Rough figures, taken from calculations and perturbed at random

{"formula": "monoclinic ZrO2", "sg": "P21/c", "case": "Ca on Zr's site next to N on O's site", "xc": "approximate HSE06", "energy of the +3/+2 transition below the conduction band bottom [eV]": 4.39}
{"formula": "hexagonal La2O3", "case": "N-on-O substitution directly beside Sr occupying one La site", "xc": "approximate HSE06", "remark": "the host may rearrange around N_O–Sr_La(+4); N_O–Sr_La(+4) may not be converged", "E_C − ε(+4/+3) [eV]": 3.27}